For the model, Fe3Al2(GeO4)3 gets an ML-estimated shear modulus μ of 73 GPa.